Machine-learning estimates, not calculations

## YOF(0001)/MgBe2N2(0001)
estimated r2SCAN+rVV10 results
work of separation: 0.5 J/m^2

## Li(110)/RuO2(110)
estimated r2SCAN+rVV10 results
work of separation: 3.5 J/m^2

## Ru(0001) on Si-terminated CoSi(111)
estimated r2SCAN+rVV10 results
remark: this method has passed no lab check, and failed one on pairs that react
work of separation: 4.4 J/m^2

## Pm-3m LaPb3(110) on F-43m ZnSe(110)
estimated r2SCAN+rVV10 results
remark: this method failed a lab check: work of separation
work of separation: 0.7 J/m^2

## Na(110)/Mo3Si(111)
estimated r2SCAN+rVV10 results
work of separation: 1.4 J/m^2

## P6/mmm ScB2(11-20) on I-4 ZnAl2Se4(100)
estimated r2SCAN+rVV10 results
remark: this method failed a lab check: work of separation
work of separation: 1.4 J/m^2

## MgAl2O4(110)/Cs2PtC2(10-10)
estimated r2SCAN+rVV10 results
work of separation: 0.5 J/m^2

## Fm-3m DyH2(110) on Fm-3m Al(100)
estimated r2SCAN+rVV10 results
work of separation: 1.3 J/m^2

## Re(0001) on C49-structured TiSi2(010)
estimated r2SCAN+rVV10 results
remark: this method has passed no lab check, and failed one on pairs that react
work of separation: 5 J/m^2

## hexagonal MoS2(0001)/ZnSnAs2(110)
estimated r2SCAN+rVV10 results
work of separation: 0.2 J/m^2

## Ti3SiC2(0001)/ZnV2O6(10-1)
estimated r2SCAN+rVV10 results
remark: this method failed a lab check: work of separation
work of separation: 4.6 J/m^2

## Co2FeSi(111)/Ir2P(111)
estimated r2SCAN+rVV10 results
work of separation: 5.5 J/m^2

## YbPd(111)/Na(110)
estimated r2SCAN+rVV10 results
work of separation: 1.1 J/m^2

## P6/mmm VB2(10-11) on R-3m Ti5Al2C3(0001)
estimated r2SCAN+rVV10 results
work of separation: 4.7 J/m^2

## Ti(0001) on BaF2(111)
estimated r2SCAN+rVV10 results
remark: this method failed a lab check: a work of adhesion's change between two substrates
work of separation: 1 J/m^2

## AuSn(10-11)/Fe3Al2Si3(001)
estimated r2SCAN+rVV10 results
remark: this method failed a lab check: work of separation
work of separation: 2.7 J/m^2

## Pd4S(001)/TiSi2(010) [Cmcm]
estimated r2SCAN+rVV10 results
work of separation: 4.5 J/m^2

## BaCl2(100)/NaF(100)
estimated r2SCAN+rVV10 results
work of separation: 0.2 J/m^2

## Pbcn W2C(101) on P63/mmc PdTe(0001)
estimated r2SCAN+rVV10 results
work of separation: 3.5 J/m^2

## Pd7Se2(001)/rhombohedral LaAlO3(01-12)
estimated r2SCAN+rVV10 results
remark: this method failed a lab check: work of separation
work of separation: 1.6 J/m^2

## CoSn(0001)/ZrSi(010)
estimated r2SCAN+rVV10 results
work of separation: 3.7 J/m^2

## Co2MnGe(110)/NaH(100)
estimated r2SCAN+rVV10 results
remark: this method failed a lab check: work of separation
work of separation: 1 J/m^2

## Fm-3m RbCl(100) on F-43m GaP(110)
estimated r2SCAN+rVV10 results
work of separation: 0.3 J/m^2

## CoAl(110)/Sr2ZnN2(001)
estimated r2SCAN+rVV10 results
remark: this method failed a lab check: work of separation
work of separation: 0.9 J/m^2